Estimates, from a fitted model

Recall: the ML-estimated energy gap of RbMg<sub>0.99</sub>Cu<sub>0.01</sub>Cl<sub>3</sub> is 7.06 eV.

Parameter used for Rb2SnBr4.8I1.2 — ML-estimated band gap: 2.44 eV